Machine-learning estimates, not calculations

- bixbyite In2O3 (space group Ia-3), interstitial K next to interstitial Ni: ML-predicted HSE06 charge-conserving binding energy for K_i(+1) + Ni_i(0) → K_i–Ni_i(+1) 0.08 eV
- diamond, vacancy of C next to interstitial Fe: surrogate HSE06 binding energy (positive if they attract) (Fermi level at the conduction band's bottom) 6.9 eV
- rhombohedral LaAlO3, Be_Al-Li_i pair: estimated HSE06 defect-pair binding energy for Be_Al(+1) + Li_i(+1) → Be_Al–Li_i(+2) 0.39 eV
- α-quartz SiO2, complex of gallium in place of one silicon atom and substitutional sodium on the silicon sublattice: ML-HSE06 charge-conserving binding energy for Ga_Si(-1) + Na_Si(-1) → Ga_Si–Na_Si(-2) 0.26 eV